Estimates for ideal, clean interfaces

- tetragonal Ta2B(211) on top of β-WP2(010): ML-predicted r2SCAN+rVV10 work of separation 3.06 J/m²
- cubic LaNi2(110) on top of tetragonal Mo5Ge3(110): ML-predicted r2SCAN+rVV10 work of separation 3.35 J/m²
- fcc Cu(110) on top of tetragonal MoO2(100): ML-predicted r2SCAN+rVV10 work of separation 1.27 J/m²
- body-centered tetragonal In(101) on top of anti-ThCr2Si2-type Gd2BiO2(001): ML-predicted r2SCAN+rVV10 work of separation 1.71 J/m²
- tetragonal YB4(100) on top of orthorhombic HfTe5(010): ML-predicted r2SCAN+rVV10 work of separation 1.24 J/m²
- β-SiB3(100) on top of zinc-blende ZnTe(110): ML-predicted r2SCAN+rVV10 work of separation 1.78 J/m²
- bcc Cs(110) on top of cubic Ge(111): ML-predicted r2SCAN+rVV10 (remark: this method failed a lab check: work of separation) work of separation 1.03 J/m²
- C15 YPt2(100) on top of pyrochlore La2Sn2O7(100): ML-predicted r2SCAN+rVV10 (remark: this method failed a lab check: work of separation) work of separation 4.6 J/m²
- film of Rh(001) on YB6(111): ML-predicted r2SCAN+rVV10 (remark: this method has passed no lab check, and failed one on pairs that react) work of separation 3.8 J/m²
- trigonal Ta2C(01-11) on top of cubic TiN(100): ML-predicted r2SCAN+rVV10 work of separation 2.73 J/m²
- rhombohedral Sb(0001) on top of cubic CaTe(100): ML-predicted r2SCAN+rVV10 (remark: this method failed a lab check: work of separation) work of separation 0.28 J/m²
- cubic MgAg(100) on top of cubic VN(100): ML-predicted r2SCAN+rVV10 work of separation 1.51 J/m²
- P42/n Ag4SiO4(110) on P2/c InNbO4(010): ML-predicted r2SCAN+rVV10 work of separation 1.13 J/m²
- Fm-3m Cu(100) on Pnma BaBr2(101): ML-predicted r2SCAN+rVV10 (remark: this method failed a lab check: work of separation) work of separation 0.46 J/m²
- cubic YSe(100) on top of tetragonal PrOBr(001): ML-predicted r2SCAN+rVV10 (remark: this method failed a lab check: work of separation) work of separation 0.65 J/m²
- cubic SrZrO3(110) on top of tetragonal LaOF(001): ML-predicted r2SCAN+rVV10 work of separation 1.82 J/m²
- tetragonal Sn(101) on top of cubic ThN(111): ML-predicted r2SCAN+rVV10 work of separation 2.6 J/m²
- P4/mmm MnPt(101) on P4/nmm BiOCl(001): ML-predicted r2SCAN+rVV10 (remark: this method failed a lab check: work of separation) work of separation 0.43 J/m²
- β-ThCl4(001) on top of cubic FeSi(100): ML-predicted r2SCAN+rVV10 work of separation 0.77 J/m²
- tetragonal AcOBr(001) on top of cubic SrZrO3(100): ML-predicted r2SCAN+rVV10 work of separation 0.37 J/m²
- palmierite-type Ba3V2O8(01-12) on top of cubic CdTe(110): ML-predicted r2SCAN+rVV10 work of separation 0.38 J/m²
- cubic Ca(111) on top of hexagonal WC(10-11): ML-predicted r2SCAN+rVV10 work of separation 2.37 J/m²
- Fm-3m Pb(100) on P-6m2 NbN(10-10): ML-predicted r2SCAN+rVV10 work of separation 0.98 J/m²
- CsCl-type SmRh(100) on top of rhombohedral PtTe(0001): ML-predicted r2SCAN+rVV10 work of separation 2.13 J/m²